ML-DFT (r2SCAN) predicts that La4Y8Pt6O3 (P21/m) has a DOS at E_F of 0.7 per eV per atom. ML-DFT (r2SCAN) gives Sc4MgNi5 (P4/mmm) a DOS at E_F of 0.57 per eV per atom.